Estimates, from a fitted model

One useful number: Br$_9$Ge$_2$P has an ML-estimated Young's modulus of 20.1 GPa.
One useful number: InO$_3$Tm has an ML-estimated bulk modulus of 190 GPa.
One useful number: Ca$_{2.95}$Sr$_{0.05}$N$_2$ has an ML-estimated band gap of 1.4 eV.
One useful number: B$_3$CCo$_4$Fe$_3$O$_{15}$ [P6$_3$, no. 173] has an ML-estimated lattice constant c of 7.16 Å.
One useful number: Ni$_2$O$_8$Pt$_2$Si has an ML-estimated Young's modulus of 147 GPa.
One useful number: LuSc(GaO3)2 has an ML-estimated band gap of 5.1 eV.
One useful number: GePbS$_2$ has an ML-estimated work function of 4.32 eV.
One useful number: EuHgSe$_4$Ti has an ML-estimated band gap of 1.2 eV.